* F-43m GaAs(110) on Pnnm RuAs2(001): ML-r²SCAN+rVV10 with HSE06 band edges ΔEv (film relative to the substrate) 0.04 eV
* P42/mnm GeO2 (101)/Pna21 CdP2 (010) junction: ML-r²SCAN+rVV10 with HSE06 band edges ΔEv (film relative to the substrate) -2.59 eV
* Fd-3m Ca2Nb2O7 (110)/R-3m RbErO2 (10-14) junction: ML-r²SCAN+rVV10 with HSE06 band edges (remark: 4f levels left out) ΔEv (film relative to the substrate) 0.20 eV
* R-3m Ba3P2O8 (0001)/Fd-3m Si (100) junction: ML-r²SCAN+rVV10 with HSE06 band edges ΔEv (film relative to the substrate) -1.65 eV
* R-3m NaLuS2(10-14) on I4/mmm XeF2(110): ML-r²SCAN+rVV10 with HSE06 band edges ΔEv (film relative to the substrate) 2.14 eV
* Cmc21 HfGeTe4 (010)/P63mc ZnO (11-20) junction, fit 3: ML-r²SCAN+rVV10 with HSE06 band edges ΔEv (film relative to the substrate) 1.88 eV
* Fm-3m PbSe(100) on Pm-3m CsHgF3(100): ML-r²SCAN+rVV10 with HSE06 band edges ΔEv (film relative to the substrate) 2.13 eV
* Fm-3m MgSe(100) on Cmcm Ta3N5(001): ML-r²SCAN+rVV10 with HSE06 band edges ΔEv (film relative to the substrate) 0.46 eV
* P3121 Te (10-10)/P21/c TaON (100) junction: ML-r²SCAN+rVV10 with HSE06 band edges ΔEv (film relative to the substrate) 2.58 eV
* Pnma Ca2SiO4 (100)/Fd-3m ZnAl2O4 (110) junction: ML-r²SCAN+rVV10 with HSE06 band edges ΔEv (film relative to the substrate) 0.25 eV
* Pnma SnS (100)/I-42d CuInS2 (101) junction: ML-r²SCAN+rVV10 with HSE06 band edges ΔEv (film relative to the substrate) 0.43 eV
* P21/c Ba3As14 (011)/I4/mmm Sr4P2O (001) junction: ML-r²SCAN+rVV10 with HSE06 band edges ΔEv (film relative to the substrate) -0.55 eV